K₈H₃Cl₄F [No. 166] was studied in ML-r2SCAN+rVV10, where its m_e* along c equals 0.7 m_0.
Sr₂GeO₄ [No. 227] was studied in ML-r2SCAN+rVV10, where its cohesion energy equals 5.3 eV atom⁻¹.
The (11-20) face of TbThC [No. 160] was studied in ML-DFT-r2SCAN, where its directionally averaged tensile surface stress equals 1.0 N/m.
Within ML-DFT-r2SCAN, ZnAgAs₄Ir₄ [No. 139] is found to have a Young's modulus of elasticity of 132 GPa.
Within ML-DFT-HSE06, Ba₂PdCrO₆ [No. 164] is found to have an estimated minimum direct band gap with spin-orbit coupling of 2.4 eV.
Within ML-DFT-r2SCAN, the (110) face of Sc₄C₃ [No. 220] is found to have an estimated electronic band gap of the surface of 0.0 eV.
Within ML-r2SCAN+rVV10 and r2SCAN, KLaSe₂ [No. 26] is found to have a maximum polar LO phonon wavenumber of 210 cm⁻¹.
Within ML-DFT-r2SCAN, Nd₂Y₂Ag₃Rh [No. 25] is found to have a Poisson ratio of 0.36.
Mn₈Ge₁₀PdPt [No. 107] was studied in ML-DFT-r2SCAN, where its C12 equals 48 GPa.
Ti₈Ru [No. 139] was studied in ML-DFT-r2SCAN, where its speed of sound (longitudinal) equals 5.7 km s⁻¹.
Within ML-r2SCAN+U, InTiO3 [P212121] is found to have a total magnetic moment per atom of 0.00 Bohr magnetons per atom.
Within ML-DFT-r2SCAN, HfZr₂ZnSi₄Ag₃ [No. 160] is found to have a lowest plasmon energy of 16 eV.
Within ML-DFT-r2SCAN, MgFe₄ [No. 87] is found to have an absolute DOS spin polarization at E_F of 56 %.
Within ML-DFT-r2SCAN, Ta₂Ni₉Si [No. 166] is found to have a lowest plasma frequency ω_p of 1.9 eV.
Within ML-DFT-r2SCAN, ZrNbAl4Ir2 [I4mm] is found to have a formation energy with SOC of -0.7 eV atom⁻¹.
Within ML-DFT-r2SCAN, Ta₂TiAlN [No. 63] is found to have a C11 of 317 GPa.
La2CuS4 [P21/m] was studied in ML-r2SCAN+rVV10, where its C13 equals 50 GPa.
Within ML-DFT-r2SCAN, La₂ZrPt₃Ge₄ [No. 227] is found to have a mean interband ε″ (800–2500 nm) of 28.
SrGaTe₂ [No. 6] (at 300 K) was studied in ML-r2SCAN+rVV10, where its volumetric heat capacity at constant volume equals 1.2 MJ/(m³ K).
Within ML-DFT-r2SCAN, Co₁₃H₃ [No. 221] is found to have a C44 of 122 GPa.
Within ML-DFT-r2SCAN, Pd3Au2Zn [Cmmm] is found to have a N(E_F) of 0.26 per eV per atom.
In₁₀Ga₅Si₆Ni₃Rh₆ [No. 119] was studied in ML-DFT-r2SCAN, where its wavelength of the dip in reflectivity equals 589 nm.
Within ML-DFT-r2SCAN, MgMn₂S₄ [No. 227] is found to have an average speed of sound of 2.5 km s⁻¹.
Within ML-r2SCAN+rVV10, Rb₂OsS₂Br₄ [No. 139] is found to have a DOS effective mass m*_DOS (holes) of 4 m_0.